Read every value below as a machine-learned estimate of what the stated method would give, not as a calculation or measurement. Some random noise has been added.

If ML-predicted r2SCAN meta-GGA is used for one Pd atom in an interstitial position at the interface that Si(111) forms with Mo$_{8}$P$_{5}$ (remark: an idealized interface), the resulting energy of segregation (dopant at the optimal interface site minus dopant in the semiconductor) is about -1.1 eV.
Using ML-predicted r2SCAN meta-GGA, we find that the energy of segregation (dopant at the optimal interface site minus dopant in the semiconductor) for the Cr_i defect at an interface site in the HfN/Si(110) stack (remark: an idealized interface) is about -2.41 eV.
Our ML-predicted r2SCAN meta-GGA estimate of the bulk-to-interface segregation energy for an extra Mn atom between lattice sites placed at the TiSi (FeB type)-on-SiGe(001) interface (remark: an idealized interface) is -3.76 eV.
Question: For a single H interstitial where VIr meets Si(111) (remark: an idealized interface), what is the dopant segregation energy in ML-predicted r2SCAN meta-GGA? Answer: about -1.0 eV.
The ML-predicted r2SCAN meta-GGA value of the segregation energy (dopant energy at the best interface site minus that inside the semiconductor) for the Pd_i defect located at the Si(111)/Hf$_{5}$Si$_{3}$ boundary (remark: an idealized interface) is -1.4 eV.
The predicted minimum segregation energy (interface minus semiconductor interior, at the most favourable site) for an extra Pt atom between lattice sites at the buried interface of Os (hcp)-covered Si(111) (remark: an idealized interface), using ML-predicted r2SCAN meta-GGA, is -1.6 eV.
